These calculated values have been blurred a little, so none is exact.

Next is Ge on (111) Si with S substitution for either Ge or Si at the interface (1.95 × 10¹⁴ atoms per square centimeter), where approximate hybrid DFT (HSE06) puts the energy at the substitutional site in the third Si atomic layer relative to the main interface site at about 0.1 eV.
If approximate r2SCAN (VASP, relaxed) is used for P in a void on the film side of the a-Ti0.50(Si,Ge)0.50/Si0.5Ge0.5 interface (sample 21, site 2, coordinated by 2 Ti, 3 Ge and 2 Si), the resulting ΔΦ_Bn is 0.1 eV.
The entry for the (Ga_Si + S_C) complex in 4H-SiC records the approximate hybrid DFT (HSE06) E_bind (energy cost of separating the pair) for Ga_Si′ + S_C•• ⇌ (Ga_Si-S_C)• as about 1.47 eV.
The value we adopt for the approximate DFT (r2SCAN) segregation energy from bulk Si of Ge on (001) Si with Mg substitution for either Ge or Si at the interface (0.84 × 10¹⁴ atoms per square centimeter) is -1.1 eV.
Entry for the (Y_Al + N_i) complex in wurtzite AlN: approximate hybrid DFT (HSE06) (-1/-3) transition level above the valence band = 4.83 eV.
In approximate DFT (r2SCAN), the (0/-1) acceptor level above the valence band associated with the (Ge_Si + In_Si) complex in diamond cubic Si (remark: Ge_Si–In_Si(0) may not be converged) is about 0.4 eV.
With approximate hybrid DFT (HSE06), the E_bind (energy cost of separating the pair) for neutral defects for the (N_C + V_Si) complex in 4H-SiC (remark: N_C–v_Si can rearrange into a lower defect; v_Si can rearrange into a lower defect) is 3.89 eV.
Approximate hybrid DFT (HSE06) E_bind (energy cost of separating the pair) for neutral defects for F on O's site next to Mg on Si's site in α-quartz SiO2 (P3221) (remark: the host may rearrange around F_O(0); the host may rearrange around Mg_Si(0)): about 6.7 eV.
The E_bind (energy cost of separating the pair) for Fermi energy at the conduction band edge that approximate hybrid DFT (HSE06) assigns to Mo on W's site next to a vacancy of W in 2H-WS2 (P63/mmc) (remark: Mo_W–v_W(-3) may not be converged; v_W(-3) may not be converged) is about 0.2 eV.
Here the (0/-1) acceptor level above the valence band for C on N's site next to C on N's site in h-BN (P63/mmc) is given by approximate DFT (r2SCAN) as about 1.80 eV.
For a system consisting of B in place of Ge or Si at the interface of Ge on Si0.25Ge0.75(001) (0.79×10¹⁴ per cm²) (remark: the alloy is an ordered stand-in), the approximate DFT (r2SCAN) segregation energy from bulk Ge is 0.0 eV.
Next is As on Si's site next to P on Si's site in diamond cubic Si (Fd-3m), where approximate hybrid DFT (HSE06) puts the (+1/0) donor level below the conduction band at -0.23 eV.
Applied to Nb2O5(001) on an Y2SiO5(20-1) substrate, approximate r2SCAN+rVV10 gives the separation work as 1.48 J/m².
Q: What is the approximate r2SCAN with HSE06 band edges p-type Schottky barrier for a HfB2 contact to 4H-SiC(0001) (remark: this method failed its lab check)? A: about 2.4 eV.
Property: E_mig within the (0 0 1) plane; system: beryllium interstitial migration in SnO (No. 129, tetragonal, 2+ charge state); approximate DFT (r2SCAN) value: about 1.0 eV.
Here the site energy w.r.t. the main interface site (substitutional, 1st Ge atomic layer) for Mg in place of Ge or Si at the interface of Ge on Si(001) (1.69×10¹⁴ per cm²) is given by approximate DFT (r2SCAN) as about 0.43 eV.
Based on approximate DFT (r2SCAN), the E_bind of the vacancy-impurity complex (attractive if > 0) for Mg migration by the vacancy mechanism in Ti (P63/mmc, hcp, on Ti's site, paired with a vacancy of Ti) is estimated at 0.07 eV.
